Surrogate-model predictions for real and hypothetical materials (not first-principles results):

compound  space group  theory  shear elastic modulus [GPa]
Sr3CrN4  #62  ML-r²SCAN  37.4